Estimated by a model fitted to DFT

- bixbyite In$_{2}$O$_{3}$ [#206], (Te$_{\mathrm{O}}$ + Zn$_{\mathrm{In}}$) complex: ML-hybrid DFT (HSE06) binding energy E$_{b}$ (isolated defects minus complex) for Fermi level at the host's own trapped hole's level 2.79 eV